Estimates, from a fitted model

For each compound: ML-estimated a-axis length [Angstrom]; ML-estimated incompressibility [GPa]; ML-estimated mean atomic volume [Å³]
intermetallic Mn₂CrPd (No. 119): 3.54 116 14.24
intermetallic Ta₃Pt (No. 123): 4.94 259 17.14
holmium manganese nitride Ho₂Mn₁₄N (No. 136): 7.4 108 14.25
YSi₂Ag₂ (No. 139): 4.13 99 18.28
SrSbCu₀.₁₅Pd₀.₈₅ (No. 194): 4.57 58 26.5
intermetallic Ni₀.₉₉Co₀.₀₁ (No. 225): 4.02 189 10.92
AlScB₂O₆ (No. 148): 4.80 181 8.87
FeSbIr₂ (No. 139): 3.89 230 14.97